1. Tb3NbO7 [Cmcm]: ML-r2SCAN and HSE06 electronic part of the relative permittivity (ε_el) 4.27
2. a-(Ga2O3)0.77(HfO2)0.23: ML-r2SCAN+rVV10 (remark: a learned potential made the glass) Young's modulus 121 GPa
3. amorphous Nb53La28Al19 oxide: ML-r2SCAN+rVV10 (remark: a learned potential made the glass) Young's modulus 83 GPa
4. lanthanum/a-Al2O3 interface, with 2 O/nm² at the interface: ML-r²SCAN (remark: a learned potential made the glass; this method failed a lab check) effective work function (EWF) 3.36 eV
5. crystalline HfZr/a-HfSiO4 interface, with 2 O/nm² at the interface: ML-r²SCAN (remark: a learned potential made the glass) W_sep (unrelaxed) 2.70 J m-2
6. P21/c MoO2(10-1) on P41212 SiO2(101): ML-r2SCAN+rVV10 (remark: this method failed a lab check) work of separation 2.56 J m-2
7. TmAgMo2O8 [Pm]: ML-r²SCAN electronic part of the relative permittivity (ε_el) 4.53
8. Ti2OsPtSb2(131) [P2/m]: ML-r²SCAN VBM depth below vacuum 4.41 eV
9. CdAl4As4S [R3m]: ML-GW (G0W0 from r2SCAN) estimated electronic band gap 2.65 eV
10. Ti2Ta2C2AsP [P1]: ML-r²SCAN estimated electronic band gap 0.00 eV
11. Nb3Ga2Ba [P4132], (Ga_Nb + Nb_Ga) defect complex, charge: 0: ML-r²SCAN formation energy of a close antisite pair 1.17 eV
12. a-Zn9Te91: ML-r2SCAN+rVV10 (remark: a learned potential made the glass) Young's modulus 20.4 GPa
13. K3GeTe3(010) [C2/m]: ML-r2SCAN+rVV10 VBM depth below vacuum 3.59 eV
14. V2MoSi6 [C222]: ML-r²SCAN plasma frequency 2.12 eV
15. ordered Mg0.5Zn0.5Se [P-4m2], magnesium on the zinc site, at the chemical potential limit most favorable to the defect: ML-r2SCAN+rVV10 with HSE06 band edges (remark: further charges may be stable) formation energy (E_F = E_g/2) -0.04 eV
16. ScHf2N3 [Immm], Sc_{i} diffusion, path: the easiest: ML-r2SCAN on a learned potential's paths migration energy barrier 1.28 eV
17. NiFe2SnO6 [Pnnm]: ML-r2SCAN+U G 74 GPa
18. crystalline TaVC2/a-Al2O3 interface: ML-r²SCAN (remark: a learned potential made the glass) W_sep (unrelaxed) 1.18 J m-2
19. LuTc/a-ZrO2 interface: ML-r²SCAN (remark: a learned potential made the glass) W_sep (unrelaxed) 4.09 J m-2
20. C12H16N6O6 [R3]: ML-r2SCAN, without spin-orbit coupling, averaged at 300 K, over all directions avg. m_h* 12.8 m_0
21. C20H36Br2CuN12O8 [P-1]: ML-r2SCAN+rVV10 hole eff. mass 21.1 m_0
22. tetragonal Ta2Ni(110) on top of orthorhombic silver thiophosphate (010): ML-r2SCAN+rVV10 with HSE06 band edges (remark: this method failed a lab check) electron barrier height 1.43 eV
23. amorphous Zr55B45 oxynitride with 22% N: ML-r2SCAN with HSE06's shift (remark: a learned potential made the glass; this method failed a lab check) estimated E_Tauc 3.97 eV
24. Cu4Ca3S4 [Immm]: ML-r²SCAN bulk modulus K 75 GPa
25. Fm-3m CaS(100) on Im-3m Fe(110): ML-r2SCAN+rVV10 (remark: this method failed a lab check) work of separation 1.38 J m-2
26. Tm3S4F [R-3m]: ML-r²SCAN enthalpy of formation -2.72 eV/atom
27. nickel(111)/1L antimonene contact: ML-r2SCAN+rVV10 W_ad (unrelaxed) 1.63 J m-2
28. Np6ScFeO18 [P21/m]: ML-r2SCAN+U enthalpy of formation -3.16 eV/atom
29. BaTi6O13 [P-1], As on O's site: an ML model of the study of a defect (r2SCAN, against HSE06's band edges) (remark: further charges may be stable) defect formation energy (DFE) with E_F at the center of the band gap, under defect-favoring growth conditions 0.53 eV
30. ordered RaIn0.5Ga0.5TeAs [P3m1]: ML-HSEsol estimated electronic band gap 0.33 eV
31. EuCo2As2 [Pma2]: ML-r²SCAN estimated electronic band gap 0.00 eV
32. a-Si0.76Y0.12Ba0.07B0.05O1.296N0.366: ML-r2SCAN+rVV10 (remark: a learned potential made the glass) ΔE_form -2.62 eV/atom